ML estimates for materials that may not exist (not simulated directly).

According to an ML model of a dielectric-dependent hybrid + SOC, the junction between KNbO3 and YInO3 grown on KNbO3(001) (remark: this method failed a lab check) has an electron barrier from the first layer into the second of 1.95 eV.

According to ML-DFT-r2SCAN, Cd2Hf11In3S2 in I4/mmm has a bulk modulus of 109 GPa.

According to ML-DFT-r2SCAN, a (10-11)-oriented Fe23Si12Ta14Ti4 surface in P63/mmc, hexagonal has a work function of 4.20 eV.

At the ML-r²SCAN+rVV10 level, Fm-3m K2Te(111) on P63/mmc Ti2GaC(0001) (remark: this method failed a lab check) shows a work of separation of 1.07 J/m².